Estimated by a model fitted to DFT

compound, method, work of separation [J m⁻²]
Co(111) [Fm3̄m]/ScB₂(0001) [P6/mmm] interface, ML-predicted r2SCAN+rVV10, 5.35